Zr3Mg4Pt4 (Immm); ML-DFT-r2SCAN; estimated band gap 0.00 eV
CaWO4(112) [I41/a] deposited on Be(10-10) [P63/mmc]; ML-r²SCAN+rVV10 (remark: this method failed a lab check); W_sep 1.13 J m-2
EuV3O8 (P21), (10-1) surface, from the bulk band edges; ML-r²SCAN+U; ionisation energy 6.17 eV
RhSn2 on top of β-Ga2O3(001); ML-r²SCAN with HSE06 band edges (remark: this method failed a lab check); electron barrier height 0.95 eV